Properties predicted by machine learning (not first-principles results)

When a PdAs2/GaP(100) stack is calculated with ML-r²SCAN with HSE06 band edges (remark: this method failed a lab check), the electron Schottky barrier is 1.39 eV.
We ran ML-r²SCAN with HSE06 band edges on a MoN/3C-SiC(100) stack (remark: this method failed a lab check) and found that its electron Schottky barrier is 0.29 eV.
When Ni2In3 on N-terminated diamond(111) is calculated with ML-r²SCAN with HSE06 band edges (remark: this method failed a lab check), the electron Schottky barrier is 0.62 eV.
When NiZn on Si(111), with segregated Ca is calculated with ML-r²SCAN with HSE06 band edges (remark: this method failed a lab check), the electron Schottky barrier is 0.41 eV.
When a MoSi2/Ge(110) stack is calculated with ML-r²SCAN with HSE06 band edges (remark: this method failed a lab check), the electron Schottky barrier is 0.58 eV.
We ran ML-r²SCAN with HSE06 band edges on a Nb2Se3/3C-SiC(110) stack (remark: this method failed a lab check) and found that its electron Schottky barrier is 0.37 eV.
When YSe on GaSb(110) is calculated with ML-r²SCAN with HSE06 band edges (remark: this method failed a lab check), the electron Schottky barrier is 0.56 eV.
When a CaAg/AlGaAs2(001) stack is calculated with ML-r²SCAN with HSE06 band edges (remark: this method failed a lab check), the electron Schottky barrier is 0.53 eV.
We ran ML-r²SCAN with HSE06 band edges on a Ga/ZnO(10-10) stack (remark: this method failed a lab check) and found that its electron Schottky barrier is -0.17 eV.
When ZrCr2 on diamond(001) is calculated with ML-r²SCAN with HSE06 band edges (remark: this method failed a lab check), the electron Schottky barrier is 3.81 eV.
We ran ML-r²SCAN with HSE06 band edges on a NbRh/ZnO(000-1) stack (remark: this method failed a lab check) and found that its electron Schottky barrier is 0.03 eV.
We ran ML-r²SCAN with HSE06 band edges on a ZrAl3/InAs(100) stack (remark: this method failed a lab check) and found that its electron Schottky barrier is -0.48 eV.
When a LaCu2/GaAs(110) stack is calculated with ML-r²SCAN with HSE06 band edges (remark: this method failed a lab check), the electron Schottky barrier is 0.55 eV.
We ran ML-r²SCAN with HSE06 band edges on a TiH2/InP(100) stack (remark: this method failed a lab check) and found that its electron Schottky barrier is 0.23 eV.
We ran ML-r²SCAN with HSE06 band edges on ZrNi on GaP(001) (remark: this method failed a lab check) and found that its electron Schottky barrier is 1.02 eV.
We ran ML-r²SCAN with HSE06 band edges on an YSb/diamond(100) stack (remark: this method failed a lab check) and found that its electron Schottky barrier is 4.37 eV.
When an Er5Si3/ZnTe(001) stack is calculated with ML-r²SCAN with HSE06 band edges (remark: this method failed a lab check; 4f levels left out), the electron Schottky barrier is 0.79 eV.
We ran ML-r²SCAN with HSE06 band edges on a RhBi/H-terminated diamond(100) stack (remark: this method failed a lab check) and found that its electron Schottky barrier is 4.91 eV.
When an YPt2/6H-SiC(0001) stack is calculated with ML-r²SCAN with HSE06 band edges (remark: this method failed a lab check), the electron Schottky barrier is 1.42 eV.
We ran ML-r²SCAN with HSE06 band edges on an Ir2Si/GaP(110) stack (remark: this method failed a lab check) and found that its electron Schottky barrier is 1.23 eV.
When a Zr5Pb3/O-terminated diamond(111) stack is calculated with ML-r²SCAN with HSE06 band edges (remark: this method failed a lab check), the electron Schottky barrier is 3.54 eV.
We ran ML-r²SCAN with HSE06 band edges on a RhAs/AlN(0001) stack (remark: this method failed a lab check) and found that its electron Schottky barrier is 2.35 eV.
When PdSn3 on InAlP2(001) is calculated with ML-r²SCAN with HSE06 band edges (remark: this method failed a lab check), the electron Schottky barrier is 1.19 eV.
When a Pd3B/ZnO(000-1) stack is calculated with ML-r²SCAN with HSE06 band edges (remark: this method failed a lab check), the electron Schottky barrier is 0.13 eV.
We ran ML-r²SCAN with HSE06 band edges on a Sn/AlGaN2(10-10) stack (remark: this method failed a lab check) and found that its electron Schottky barrier is 1.76 eV.
We ran ML-r²SCAN with HSE06 band edges on a TiGa3/Cd2SeTe(001) stack (remark: this method failed a lab check) and found that its electron Schottky barrier is -0.03 eV.
We ran ML-r²SCAN with HSE06 band edges on an Er3Si5/GaN(10-10) stack (remark: this method failed a lab check; 4f levels left out) and found that its electron Schottky barrier is 0.66 eV.
We ran ML-r²SCAN with HSE06 band edges on Zr5Pb3 on ZnO(10-10) (remark: this method failed a lab check) and found that its electron Schottky barrier is -0.36 eV.
We ran ML-r²SCAN with HSE06 band edges on Zr6FeAl2 on c-BN(001) (remark: this method failed a lab check) and found that its electron Schottky barrier is 3.21 eV.
When a Sb/O-terminated diamond(110) stack is calculated with ML-r²SCAN with HSE06 band edges (remark: this method failed a lab check), the electron Schottky barrier is 3.55 eV.
We ran ML-r²SCAN with HSE06 band edges on an YB2/ZnO(10-10) stack (remark: this method failed a lab check) and found that its electron Schottky barrier is -0.19 eV.
We ran ML-r²SCAN with HSE06 band edges on a TaGe2/H-terminated diamond(110) stack (remark: this method failed a lab check) and found that its electron Schottky barrier is 4.91 eV.